Estimates only: a machine-learned model predicted what each named method would give, and no value below is a calculation or measurement. Some random noise has been added.

Within the ML-r2SCAN approximation, the relaxed adhesion energy (work per area to split the interface, minimized over which surface keeps the impurity) for Rh(001) on HfO2(001) (tetragonal zirconia structure) with 4.7 atoms of Mn per square nanometre trapped beneath the film (remark: not checked against measurements) takes the value about 1.1 J/m2.
In the case of the Fe_Si substitutional defect in the first coordination shell of the Na-on-Ge substitution in SiGe, ordered as zinc blende (the real alloy is random), the defect binding energy (pair and separate parts all uncharged, positive means bound) from ML-HSE06 is 1.8 eV.
What does ML-r2SCAN give for the segregation energy (negative when the best interface site is more stable than a site inside the semiconductor) of the N-on-Si substitution at the interface of Si(001) with an overlayer of amorphous Sc0.6La0.4O1.5 (remark: an idealized interface; a learned potential made the glass)? about -1.48 eV.
Going by ML-r2SCAN, the work of separation after relaxation for an interface holding O at a dose of 9.5e14 cm^-2 between In(101) and orthorhombic perovskite-type LaGaO3(120) (remark: not checked against measurements) should be 1.16 J/m².
The short answer is that the ML-HSE06 pair dissociation energy (energy needed to split the neutral pair into isolated neutral defects) for the nearest-neighbour pair of an interstitial N atom and P on the Ca sublattice in fluorite CaF2 is 5.7 eV.
With the ML-HSE06 functional, the pair binding strength (energy by which the neutral pair lies below its separate neutral constituents) for SiGe with a single Nb atom replacing Si sitting right next to substitutional H on the Si site works out to 2.40 eV.
In this work, the neutral-state binding energy for Te substituting for O next to the Sb-on-O substitution in α-quartz SiO2 at the ML-HSE06 level is 0.53 eV.
The ML-HSE06 value of the neutral-pair binding energy (positive when the pair is more stable than its separate neutral parts) for a pair of adjacent defects in ZnTe (F-43m) comprising one N atom in place of a host Te atom and vanadium occupying one Zn site is 2.97 eV.
When the Cu(111)/Ti-ended 211 MAX-type Ti2SC(0001) interface with O at 9.7 atoms per nm² (remark: this method has passed no lab check, and failed one on pairs that react) is treated with ML-r2SCAN+rVV10, the interfacial work of separation (both surfaces relaxed, impurity retained by the one that binds it more strongly) is 1.19 J/m2.
